Surrogate-model predictions for known or invented materials (not first-principles results).

Within an ML model of a learned potential, melt-quenched amorphous Si<sub>0.86</sub>Mg<sub>0.14</sub>O<sub>1.153</sub>N<sub>0.471</sub> is found to have a density of 2.6 g/cm3. Mo<sub>8</sub>P<sub>5</sub> in contact with Si(111), with segregated As was studied in ML-r2SCAN with HSE06 band edges (remark: this method failed a lab check), where its barrier height Φ<sub>Bn</sub> equals 0.4 eV. melt-quenched amorphous Te<sub>73</sub>Se<sub>27</sub> (at.%) was studied in ML-r²SCAN (remark: a learned potential made the glass), where its total dielectric constant (electronic + ionic) equals 32. Within ML-r²SCAN, the rhenium manganese boride ReMnB<sub>4</sub> [Pmmn] is found to have a bulk modulus K of 292 GPa. Within ML-r2SCAN+rVV10 with HSE06 band edges, monolayer Bi2Te3 on CoSi2(110) (remark: this method failed a lab check) is found to have a barrier height Φ<sub>Bn</sub> of -0.6 eV. Rb<sub>2</sub>BrClF<sub>8</sub> [Immm] was studied in ML-r²SCAN, where its electron effective mass m* equals 6 m_0. melt-quenched amorphous Ge<sub>8</sub>Sb<sub>42</sub>Se<sub>50</sub> (at.%) was studied in ML-r²SCAN (remark: a learned potential made the glass), where its total dielectric constant (electronic + ionic) equals 26. Within ML-PBE0, the lutetium magnesium hafnium fluoride LuMg<sub>2</sub>Hf<sub>2</sub>F<sub>15</sub> [R3c] is found to have a total (electronic + ionic) dielectric constant of 6.3. the aluminum hydride AlH<sub>3</sub> [R3m] was studied in ML-r²SCAN, where its predicted band gap equals 3.9 eV. melt-quenched amorphous (BaO)<sub>0.958</sub>(La<sub>2</sub>O<sub>3</sub>)<sub>0.042</sub> was studied in ML-r2SCAN+rVV10 (remark: a learned potential made the glass), where its elastic modulus equals 37 GPa. the GaAs<sub>1−x</sub>Sb<sub>x</sub> (x = 0.125)/AlP heterojunction, strained to GaAs (001) was studied in ML-HSE06 + SOC (remark: this method failed a lab check), where its valence band offset ΔE<sub>v</sub> (positive if lower in AlP) equals 1.2 eV. La<sub>2</sub>Pr<sub>4</sub>Zr<sub>3</sub>Zn<sub>6</sub>CuSi<sub>4</sub> [P4/nmm] was studied in ML-r²SCAN, where its G-modulus equals 40 GPa.